Estimated by a model fitted to DFT

Compound  Functional  Remark  Work of separation [J/m²]
face-centered cubic Ni(100) on a rhombohedral NaHoS2(10-14) substrate  ML-r2SCAN+rVV10  this method failed a lab check: work of separation  1.7
trigonal Ti3O(0001) on a CsCl-type YAg(110) substrate  ML-r2SCAN+rVV10  -  3